Estimates for ideal, clean interfaces

[ML-r2SCAN+rVV10] Hf3Al3C5(0001) [P63/mmc]/Pd3Te2(021) [Cmcm] stack: ideal work of separation (W_sep) = 2.8 J/m²
[ML-r2SCAN+rVV10] Cmcm Hf3AlN(021) on P6/mmm AlB2(10-12): ideal work of separation (W_sep) = 4.3 J/m²
[ML-r2SCAN+rVV10] Pnma Ir2Si(001) on I4/mmm In(001): ideal work of separation (W_sep) = 2.6 J/m²
[ML-r2SCAN+rVV10] AgBr(100) [Fm-3m]/Li3NbO4(100) [I-43m] stack: ideal work of separation (W_sep) = 0.4 J/m²
[ML-r2SCAN+rVV10] BaTiO3(11-20) [R3m]/Ca3AsN(100) [Pnma] stack: ideal work of separation (W_sep) = 1 J/m²
[ML-r2SCAN+rVV10] PdSi(011) [Pnma]/PtGe(011) [Pnma] stack: ideal work of separation (W_sep) = 2.7 J/m²
[ML-r2SCAN+rVV10] CeO2(110) [Fm-3m]/TlBiS2(10-14) [R-3m] stack: ideal work of separation (W_sep) = 0.7 J/m²
[ML-r2SCAN+rVV10] SrNbO3(010) [Pnma]/TaB2(0001) [P6/mmm] stack: ideal work of separation (W_sep) = 3 J/m²
[ML-r2SCAN+rVV10] SiO2(110) [I-42d]/MgTe2(100) [Pa-3] stack: ideal work of separation (W_sep) = 1.4 J/m²
[ML-r2SCAN+rVV10] MoSi2(110) [I4/mmm]/Nd2O2Se(0001) [P-3m1] stack (remark: this method failed a lab check: work of separation): ideal work of separation (W_sep) = 1.2 J/m²
[ML-r2SCAN+rVV10] P4/mmm CuAu(101) on P21 Te2O5(10-1) (remark: this method failed a lab check: work of separation): ideal work of separation (W_sep) = 1.2 J/m²
[ML-r2SCAN+rVV10] BaMoO3(100) [Pm-3m]/CaSe(100) [Fm-3m] stack (remark: this method failed a lab check: work of separation): ideal work of separation (W_sep) = 1.7 J/m²
[ML-r2SCAN+rVV10] Pt2Si(112) [I4/mmm]/Mg(0001) [P63/mmc] stack: ideal work of separation (W_sep) = 2.8 J/m²
[ML-r2SCAN+rVV10] BaAgSb(0001) [P63/mmc]/AuI(001) [P42/ncm] stack: ideal work of separation (W_sep) = 0.5 J/m²
[ML-r2SCAN+rVV10] NbAs(101) [I41md]/VB2(10-11) [P6/mmm] stack: ideal work of separation (W_sep) = 2.5 J/m²
[ML-r2SCAN+rVV10] ZnAl2O4(110) [Fd-3m]/LaTaO4(100) [P21/c] stack: ideal work of separation (W_sep) = 1.6 J/m²
[ML-r2SCAN+rVV10] V2C(110) [Pbcn]/Mo2C(010) [Pbcn] stack: ideal work of separation (W_sep) = 5.7 J/m²
[ML-r2SCAN+rVV10] PtSe2(0001) [P-3m1]/W(111) [Im-3m] stack: ideal work of separation (W_sep) = 2.2 J/m²
[ML-r2SCAN+rVV10] Hf(10-10) [P63/mmc]/Ar(111) [Fm-3m] stack (remark: this method failed a lab check: work of separation): ideal work of separation (W_sep) = 0.2 J/m²
[ML-r2SCAN+rVV10] AlInAs2(100) [P-4m2] [zincblende (110)]/Cu3NbSe4(110) [P-43m] stack: ideal work of separation (W_sep) = 0.8 J/m²
[ML-r2SCAN+rVV10] Ti2N(110) [P42/mnm]/V3B4(001) [Immm] stack: ideal work of separation (W_sep) = 5.2 J/m²
[ML-r2SCAN+rVV10] Fd-3m ZrW2(111) on P6322 Ni3N(0001): ideal work of separation (W_sep) = 5.5 J/m²
[ML-r2SCAN+rVV10] Fm-3m Pt(110) on Pm-3m TaIr3(110): ideal work of separation (W_sep) = 6.9 J/m²
[ML-r2SCAN+rVV10] HoHg(111) [Pm-3m]/Hf2Ge(101) [I4/mcm] stack: ideal work of separation (W_sep) = 2.7 J/m²